Rough figures, taken from calculations and perturbed at random.

Modelling N migration by the interstitial mechanism in ZrSiO4 (I41/amd, zircon-type, charge +3) with approximate r²SCAN, one finds that the migration barrier (in all three dimensions) is about 2.2 eV.
For Heᵢ migration in bixbyite scandia (net charge 0), the migration barrier (in all three dimensions) at the approximate r²SCAN level of theory is about 1.1 eV.
Method: approximate r²SCAN; property: migration barrier (in all three dimensions); structure: Cᵢ migration in bcc tungsten; value: 1.97 eV.
The approximate r²SCAN functional places the migration barrier (along [0 0 1]) for Agᵢ migration in α-quartz silicon dioxide (singly positive) at 0.22 eV.
If approximate HSE is used for Li migration by the interstitial mechanism in SiC (P63mc, 4H, charge +1), the resulting migration barrier (within the (0 0 1) plane) is about 1.87 eV.
With exchange and correlation described by approximate HSE, the migration barrier (within the (0 0 1) plane) for Ptᵢ migration in rhombohedral yttrium oxyfluoride (doubly positive) (remark: In r2SCAN the search met a form with two or more host atoms on other elements' sites, 2.5 eV under the path's top; The r2SCAN search in 96 sites also met a path whose top is at only about 2.0 eV) is 3.40 eV.
The migration barrier (in all three dimensions) for Geᵢ migration in zincblende boron arsenide (doubly positive) (remark: In r2SCAN a form with the displaced host atom further from the guest, or the host further rearranged, lies up to 0.7 eV below the lowest compact form), according to approximate r²SCAN, is about 2.05 eV.
Property: migration barrier (in all three dimensions); system: Nᵢ migration in corundum aluminum oxide (triply negative); approximate HSE value: about 2.40 eV.
